These calculated values have been blurred a little, so none is exact

SnO (space group P4/nmm), N on the O site paired with a O vacancy in charge state +1, tetragonal by approximate r2SCAN => kinetic barrier to long-range diffusion (within the (0 0 1) plane) 1.41 eV
ZnO (space group P63mc), interstitial Ni atoms with charge +2, wurtzite, unpaired electrons: 2 by approximate r2SCAN => long-range migration barrier (within the (0 0 1) plane) 1.37 eV
GeO2 (space group P3121), Pd atom at an interstitial site in the +2 charge state, α-quartz by approximate HSE06 => migration barrier (along [0 0 1]) 0.94 eV
3C-SiC, +4 state of Ti on interstitial sites by approximate HSE06 => migration barrier (in all three dimensions) 3.27 eV
BN, Zr atom at an interstitial site [+4], zinc-blende by approximate r2SCAN (remark: In r2SCAN a form with the displaced host atom further from the guest, or the host further rearranged, lies up to 0.6 eV below the lowest compact form) => migration energy (in all three dimensions) 4.25 eV
SrTiO3, +3 state of interstitial B, tetragonal by approximate HSE06 => activation energy for migration (in all three dimensions) 1.58 eV
MoS2, Be(i)(+2), bulk 2H by approximate HSE06 => kinetic barrier to long-range diffusion (within the (0 0 1) plane) 0.68 eV
LiTaO3, Sn in interstitial configuration, q = +2, rhombohedral by approximate r2SCAN => energy barrier for diffusion (excluding formation) (in all three dimensions) 3.62 eV